Surrogate-model predictions

{"compound": "tetragonal TiAl₃(112) deposited on cubic ScB₁₂(110)", "method": "surrogate r2SCAN+rVV10", "work of separation W_sep [J m⁻²]": 3.78}
{"compound": "P6/mmm SrAg5(10-10) on P4/nmm BaHCl(001)", "method": "surrogate r2SCAN+rVV10", "remark": "this method failed a lab check: work of separation", "work of separation W_sep [J m⁻²]": 0.47}
{"compound": "orthorhombic Cu₃Sn(100) deposited on orthorhombic SiS₂(100)", "method": "surrogate r2SCAN+rVV10", "remark": "this method failed a lab check: work of separation", "work of separation W_sep [J m⁻²]": 0.23}
{"compound": "Pm-3m FeNi3(100) on Pnma Ca2GeO4(100)", "method": "surrogate r2SCAN+rVV10", "remark": "this method failed a lab check: work of separation", "work of separation W_sep [J m⁻²]": 0.85}
{"compound": "hexagonal ScTe(101̄3) deposited on cubic CoGa(111)", "method": "surrogate r2SCAN+rVV10", "work of separation W_sep [J m⁻²]": 3.27}
{"compound": "P-6m2 MoP(10-10) on P63mc CdSe(10-10)", "method": "surrogate r2SCAN+rVV10", "remark": "this method failed a lab check: work of separation", "work of separation W_sep [J m⁻²]": 0.75}
{"compound": "Fm-3m PtSn2(111) on P63/mmc Ti3Al(10-10)", "method": "surrogate r2SCAN+rVV10", "work of separation W_sep [J m⁻²]": 2.6}
{"compound": "Pd(001) on top of X1 oxyorthosilicate-structured La₂SiO₅(1̄01)", "method": "surrogate r2SCAN+rVV10", "remark": "this method failed a lab check: a work of adhesion's change between two substrates", "work of separation W_sep [J m⁻²]": 1.17}